Estimated by a model fitted to DFT

crystal & method & interfacial work of separation [J/m²] \\
\hline
CdS(100) (F$\bar{4}$3m)/VFeSb(110) (F$\bar{4}$3m) interface & ML-estimated r²SCAN+rVV10 & 2.2 \\
CoGe$_2$(110) (Cmce)/Y$_3$Ge$_4$(001) (Cmcm) interface & ML-estimated r²SCAN+rVV10 & 2.4 \\